Q: What does ML-DFT-r2SCAN give for triclinic VGaSi2 (space group P-1)?
A: The bulk modulus is 131 GPa.

Task: estimate the ML-r²SCAN+U result for the neutral O vacancy in triclinic C3H12N12O2 (space group P-1) (O-rich chemical potentials).
Answer: formation energy E_f 2.10 eV

Q: What does ML-DFT-r2SCAN give for trigonal K2Gd6MgZn23P2 (space group P3m1)?
A: The formation energy per atom is -0.38 eV atom⁻¹.

Q: What does ML-DFT-r2SCAN give for Ca3Mg2Al (space group Cmmm)?
A: The shear modulus μ is 19.3 GPa.

Task: estimate the ML model of a dielectric-dependent hybrid with spin–orbit coupling result for the interface of BaZrO3 with KNbO3 grown on KNbO3(001) (remark: this method failed a lab check).
Answer: valence band offset E_v(BaZrO3) − E_v(KNbO3) -0.26 eV

Task: estimate the ML-r²SCAN with HSE06 band edges result for a VRh3/6H-SiC (0001) stack (remark: this method failed a lab check).
Answer: Schottky barrier Φ_n 1.55 eV

Q: What does ML-RPBE give for the (0001) surface of CaY5Pt42 (space group P-3m1)?
A: The E_ads of OH (RPBE) is 0.18 eV.

Q: What does ML-DFT-HSE06 give for trigonal Ca5Nb4O15 (space group P-3m1)?
A: The static k value is 76.

Task: estimate the ML-r²SCAN with HSE06 band edges result for Cr on Al's site in LiAlGe (space group F-43m) (remark: further charges may be stable).
Answer: (0/-1) charge transition level above the VBM 0.23 eV

Task: estimate the ML-r²SCANh result for TlIn7Al24N32 (space group Cm).
Answer: formation energy per atom -1.18 eV atom⁻¹

Q: What does ML-DFT-r2SCAN give for MgCu2O3 (space group Cc)?
A: The static k value is 9.8.

Q: What does ML-DFT-PBEsol give for monoclinic ZnCd2Bi6O12 (space group P2/c)?
A: The estimated VBM–CBM gap is 1.82 eV.

Task: estimate the ML-r²SCAN with HSE06 band edges result for a Zr2Ni/SiGe (110) stack (remark: this method failed a lab check).
Answer: Schottky barrier Φ_n 0.58 eV

Q: What does ML-DFT-r2SCAN give for LuB3O6 (space group Ibam) (remark: without LO-TO splitting)?
A: The maximum zone-center phonon frequency (no LO-TO splitting) is 1414 cm^-1.

Task: estimate the ML-r²SCAN+rVV10 result for a Zr2InN (0001) (P6_3/mmc)/CdAs2 (100) (I4_122) stack (remark: this method failed a lab check).
Answer: work of separation 3.13 J/m²

Task: estimate the ML-r²SCAN+rVV10 result for orthorhombic Sr3Ge2Te5As4 (space group Pnma).
Answer: estimated VBM–CBM gap 0.53 eV

Task: estimate the ML-r²SCAN+rVV10 with HSE06 band edges result for the InF3 (01-12) (R-3c)/ScNbO4 (110) (P2/c) heterojunction.
Answer: valence band offset E_v(InF3) − E_v(ScNbO4) -2.20 eV

Task: estimate the ML-RPBE result for a (21-31)-oriented surface of rhombohedral Sc7InO12 (space group R-3).
Answer: H adsorption energy (RPBE) -0.52 eV

Task: estimate the ML-DFT-r2SCAN result for a (0001)-oriented surface of rhombohedral Lu3Hf2N4 (space group R-3m).
Answer: work function Φ 4.40 eV

Task: estimate the ML-DFT-r2SCAN result for HfPt in contact with HfSiO4, with 4.5 O/nm² at the interface (remark: a learned potential made the glass).
Answer: unrelaxed interfacial separation energy per unit area 2.71 J/m²

Task: estimate the ML-DFT-r2SCAN result for a (311)-oriented surface of monoclinic Eu3(BO3)2 (space group C2/c).
Answer: ionization energy 1.56 eV

Q: What does ML-r²SCAN+rVV10 give for rhombohedral Na3Ce3ZrS8 (space group R-3m)?
A: The average electron effective mass is 0.88 m_0.

Task: estimate the ML-r²SCAN+rVV10 result for Al and Te on each other's sites in Al2TeSe2 (space group I41md) (charge: 0).
Answer: total energy change on exchanging the positions of two nearby atoms 5.39 eV

Task: estimate the ML-DFT-r2SCAN result for amorphous TiO2-SiO2 (37 mol% SiO2, balance TiO2) (remark: a learned potential made the glass).
Answer: static dielectric constant ε_0 13.0

Task: estimate the ML-DFT-r2SCAN result for a (001)-oriented surface of monoclinic TlAs (space group C2/m).
Answer: surface energy σ 0.14 J/m²

Q: What does ML-r²SCAN+rVV10 with HSE06 band edges give for P63/mcm Zr5Si3(10-10) on P4/nmm PrOBr(001) (remark: this method failed a lab check; 4f levels left out)?
A: The Schottky barrier Φ_n is 0.97 eV.

Task: estimate the ML-DFT-r2SCAN result for tetragonal La6Ti3O2 (space group P4/mbm).
Answer: electron-phonon resistivity at 300 K 149 micro-ohm cm

Task: estimate the ML-r²SCAN on a learned potential's paths result for Mg migration by the interstitial mechanism in LiMgAl2 (space group Fm-3m) (path: the easiest).
Answer: migration barrier 0.18 eV

Task: estimate the ML-DFT-r2SCAN result for Cu3HfTe4 (space group P-43m).
Answer: Drude plasma energy ħΩ_p 2.43 eV

Task: estimate the ML-DFT-HSE06 result for cubic NaIn4Np3O12 (space group Im-3m).
Answer: estimated VBM–CBM gap 2.11 eV

Q: What does ML-DFT-r2SCAN give for a (210)-oriented surface of tetragonal CeRh2Au (space group P4/mmm)?
A: The work function Φ is 3.60 eV.

Task: estimate the ML-DFT-r2SCAN result for crystalline PtRu in contact with ZrO2, with 2 O/nm² at the interface (remark: a learned potential made the glass; this method failed a lab check).
Answer: effective work function of the metal on the dielectric 5.16 eV